Estimates, from a fitted model

For each compound: ML-estimated E_g [eV]; ML-estimated thermal conductivity [W m⁻¹ K⁻¹]; ML-estimated formation enthalpy per atom [eV/atom]; ML-estimated melting temperature T_m [K]; ML-estimated mean atomic volume [Å³ per atom]
LuFeAl2O6: 2.48 5.7 -3.1 1900 9.99
CuPb2O3: 1.10 2.40 -1.0 1200 15.79
CoInO3: 1.48 8.6 -1.6 1800 10.30
CdV4K2O12: 2.72 1.72 -2.3 1100 16.21
As2O: 1.86 5.2 -0.66 790 20.5
W2RbS6 (#166): 1.35 1.97 -0.75 1100 24.4
Ba0.97Sr0.03In2Se4: 2.56 0.88 -1.2 1300 30.8
ScAgTe2: 0.79 1.00 -0.9 1300 26.8